Na₂LiAsSe₄ (space group I4̄) | ML-r2SCAN+rVV10 | distance to the next valence band 0.19 eV